Estimates, from a fitted model

# ML-estimated incompressibility [GPa]; ML-estimated Debye temperature θ_D [kelvin]; ML-estimated enthalpy of formation [eV/atom]
Nd0.94Gd0.06, 33.1 159 -0.05
HfP, 157 347 -1.44
CaGe3Bi4, 48.8 168 -0.22
PrMnTlPbO7, 150 341 -1.87
Er2Ge2S7, 53 270 -1.30
Ca5Ga3 (Pnma), 33.5 263 -0.42
Sm2Ta3, 84 175 0.02
Si3Rh5 (P63/mcm), 222 383 -0.79